Machine-learning estimates, not calculations

TaSb2(001)/NbP(101); ML-r2SCAN+rVV10; separation work 2.98 J/m2
FePt(101)/Rh(100); ML-r2SCAN+rVV10; separation work 4.32 J/m2
Be(0001) deposited on ThO2(111) (fluorite type); ML-r2SCAN+rVV10 (remark: this method failed a lab check: a work of adhesion's change between two substrates); ideal work of separation (W_sep) 1.04 J/m2
Co2B(101)/ZrC(100); ML-r2SCAN+rVV10; separation work 3.51 J/m2
AgMg(110) deposited on ZrO2(100) (polar orthorhombic hafnia structure); ML-r2SCAN+rVV10 (remark: this method failed a lab check: a work of adhesion's change between two substrates); ideal work of separation (W_sep) 1.03 J/m2
PtTe2(0001)/CuInSe2(110); ML-r2SCAN+rVV10 (remark: this method failed a lab check: work of separation); separation work 0.31 J/m2
TaSi2(0001)/Ti2AlC(0001); ML-r2SCAN+rVV10; separation work 4.9 J/m2
PtSn2(111)/RbGeI3(110); ML-r2SCAN+rVV10 (remark: this method failed a lab check: work of separation); separation work 0.26 J/m2
ThRh3(100)/CaSe(100); ML-r2SCAN+rVV10 (remark: this method failed a lab check: work of separation); separation work 2.07 J/m2
V(111)/KYS2(0001); ML-r2SCAN+rVV10 (remark: this method failed a lab check: work of separation); separation work 0.46 J/m2
Ti2AlC(0001)/rhombohedral Ga2O3(01-12); ML-r2SCAN+rVV10 (remark: this method failed a lab check: work of separation); separation work 4.19 J/m2
PtSe2(0001)/InTe(111); ML-r2SCAN+rVV10; separation work 0.48 J/m2
YGa2(11-20)/PtSb(10-10); ML-r2SCAN+rVV10; separation work 1.6 J/m2
RbCl(100)/BaWO4(001); ML-r2SCAN+rVV10; separation work 0.33 J/m2
Hf3Si2(100)/HfO2(001) (Pbca); ML-r2SCAN+rVV10 (remark: this method failed a lab check: work of separation); separation work 2.48 J/m2
CrB4(100)/Sr2ZnN2(001); ML-r2SCAN+rVV10 (remark: this method failed a lab check: work of separation); separation work 2.59 J/m2